## orthorhombic BaTiO3(100)/hexagonal MoTe2(0001), coincidence cell 2
ML-r2SCAN+rVV10 with HSE06 band edges results
valence offset (film less substrate): -1.8 eV

## Ti2Ni2AlSb (I-42d), temperature: 300
ML-r2SCAN+rVV10 results
mean lattice thermal conductivity with one isotope of each element at 300 K by the Boltzmann equation in r2SCAN: 16 W/(m K)

## ScZrSn4Ge2 (P-6m2)
ML-r2SCAN meta-GGA results
bulk modulus: 71 GPa

## LaAu2GeSi (I4mm)
ML-r2SCAN meta-GGA results
predicted band gap: 0.0 eV

## HfZn2 on top of ZnO(10-10)
ML-r2SCAN meta-GGA results
interface energy: -0.8 J/m²

## O2MgGeSe3S (Pmn21), (010) surface
ML-r2SCAN meta-GGA results
ionization energy: 6.1 eV

## Al0.0625Ga0.9375As0.1875Sb0.8125/GaSb heterostructure, coherently strained to (110)-oriented CdS0.625Te0.375
ML-HSE06 with spin–orbit coupling results
remark: this method failed a lab check
electron barrier from the first layer into the second: 0.3 eV

## single-layer HfS2/Rh(100)
ML-r2SCAN+rVV10 results
unrelaxed work of separation: 2.0 J/m²

## TiSnB2O3N2 (P312)
ML-r2SCAN meta-GGA results
bulk modulus: 59 GPa

## Na2SnNpF8 (Pmmm)
ML-r2SCAN meta-GGA results
hole mass: 5 m_e

## SiC(110) [F-43m] on top of hexagonal MoSe2(0001)
ML-r2SCAN+rVV10 results
remark: this method failed a lab check
work of separation: 0.4 J/m²

## tetragonal SnO(001)/chalcopyrite CuAlTe2(110)
ML-r2SCAN+rVV10 with HSE06 band edges results
valence offset (film less substrate): 0.2 eV